Estimated by a model fitted to DFT

Within estimated r2SCAN+rVV10, tetragonal Nb4N5(001)/cubic ThGe(100) is found to have a work of separation (WoS) of 1.55 J/m².
orthorhombic Te2SO7(110)/orthorhombic BeAl2O4(100) was studied in estimated r2SCAN+rVV10, where its work of separation (WoS) equals 1.16 J/m².